Estimated by a model fitted to DFT

| compound | symmetry | case | theory | hopping barrier for long-range diffusion [eV] |
|---|---|---|---|---|
| SiC | P63mc | N migration by the vacancy mechanism, 4H, on C's site, paired with a vacancy of C, charge +1 | ML-predicted HSE06 | 4.11 |